ML estimates (not simulated directly).

Within ML-r²SCAN, HfRhPd2B (P4/mmm) is found to have a resistivity–mean free path product along the worst axis of 47 ×10⁻¹⁶ Ω m². Within ML-r²SCAN, La3As2P (P-3m1) is found to have a resistivity × MFP along the best axis of 441 ×10⁻¹⁶ Ω m². CoGaO3 (P-1) was studied in ML-HSE, where its min(E_non-FM) − EFM equals -20 meV per magnetic atom. Sc5ZrGa6 (Cmmm) was studied in ML-r²SCAN, where its mean imaginary dielectric constant ε₂ due to interband transitions at wavelengths of 800 to 2500 nm equals 30. Mn4Co4Ni4GeSn3 (P4mm) was studied in ML-r²SCAN, where its Js equals 1.22 T. Within ML-r2SCAN+U and HSE06, Cd2NbVO6 (R3) is found to have a max. thickness-mode k² of 5.0 %. Within ML-r²SCAN, LaMn2GeSi (I4mm) is found to have a min(E_non-FM) − EFM of -85 meV per magnetic atom. Ta6ScPt5 (Immm) was studied in ML-r²SCAN, where its ε″ (interband, 0.75 eV) equals 48. Lu2OCl4 (Pnnm) was studied in ML-r2SCAN+U+rVV10, where its estimated min. direct gap equals 5.3 eV. Mg3Zn6NiIr3 (Pm) was studied in ML-r²SCAN, where its average elastic wave velocity vm equals 2.4 km/s. Sr2FePt2 (C2/m) was studied in ML-r²SCAN, where its C66 equals 30 GPa. Within ML-r²SCAN, Li2CdSiSe3S (Cm) is found to have a maximum harvesting FOM (e31,f)²/(ε_0ε_r) of 0.9 GPa. Ti6NiCo (I4/mmm) was studied in ML-r²SCAN, where its cohesive energy (E_coh) equals 4.9 eV/atom. Within ML-r2SCAN+rVV10 shifted to the HSE06 gap, Ba4ZrAs4 (Pnma) is found to have a 589 nm absorption coefficient due to k-conserving transitions of 13 per μm. Within ML-r²SCAN, Sr5ScAg6 (Cmmm) is found to have a R(450 nm) of 49 %. the junction between InGaP (18.75% In) and AlGaAs (50% Al) on GaAs(001) was studied in ML-HSE06 + spin-orbit coupling, where its estimated Eg(second layer) equals 2.0 eV.